ML estimates (not first-principles results).

| Compound | Space group | Case | Method | Ionization potential (IP) [eV] |
|---|---|---|---|---|
| HfWO₅(1 1 2̄) slab | C2/c | - | ML-r²SCAN | 7.67 |
| Na₃Y₄AgSe₄S₄(0 0 1) slab | C2/m | - | ML-r2SCAN+rVV10 | 4.48 |
| PbZnO₂(1 0 0) slab | Pnnm | - | ML-r²SCAN | 5.15 |
| Cs₂KRhCl₆(1 1 1) slab | Fm3̄m | - | ML-r²SCAN | 4.58 |
| BiHfBr₇(0 1 0) slab | Pmc2₁ | - | ML-r2SCAN+rVV10 | 7.48 |
| Zr₂CdAg₄Se₆S₂(0 0 1) slab | I4̄2m | - | ML-r2SCAN+rVV10 | 5.53 |
| Ca2MgNpN4 | I4/mmm | (112) surface | ML-r²SCAN | 3.07 |
| BaVO₃Cl(0 0 1) slab | Pnma | - | ML-r2SCAN+rVV10 | 7.09 |
| NpCdRu₃Br₁₅(1 0 0) slab | P1̄ | - | ML-r2SCAN+rVV10 | 6.24 |
| H₂RbTaPu₂O₆(112̄0) slab | P3m1 | - | ML-r²SCAN | 3.63 |
| Mg₂BeSnS₄(0 0 1) slab | I4̄2m | - | ML-r²SCAN | 5.39 |
| PH₂₄C₂₁S₂N₁₂(3 0 2) slab | P1̄ | - | ML-r2SCAN+rVV10 | 5.52 |